Estimated by a model fitted to DFT

crystal	symmetry	case	method	remark	result
wurtzite AlN	-	Zn at an Al site beside As replacing an Al atom	surrogate HSE06	shallow levels aren't counted	E(+1/-1) − E_VBM 3.66 eV
Cu2O	Pn-3m	+2 state of mobile interstitial Ti, cuprite	ML-predicted r2SCAN	-	migration barrier 0.7 eV
rock-salt MgO	-	complex of a single Zr atom replacing Mg and Zn at a site normally held by Mg at nearest-neighbour separation	ML-HSE06	-	binding energy at E_F = the conduction band's bottom 0.53 eV
4H-SiC	-	S at a site normally held by C with substitutional S on the C site as its nearest neighbour	ML-HSE06	shallow levels aren't counted	location of ε(+4/+2) above the valence band edge 1.51 eV
monoclinic HfO2	-	In_Hf-O_i complex	estimated HSE06	-	binding energy of the complex formed via In_Hf(-1) + O_i(+1) → In_Hf–O_i(0) 0.57 eV
ZnSe	F-43m	+2 state of mobile interstitial Ti, zinc-blende	estimated r2SCAN	-	diffusion barrier 1.2 eV
GeO2	-	interstitial S atom in charge state -2, rutile	surrogate HSE06	-	diffusion barrier 0.62 eV
Ga2O3	-	Te_O–V_O complex in charge state +2, β-phase	estimated r2SCAN	-	migration barrier 2.67 eV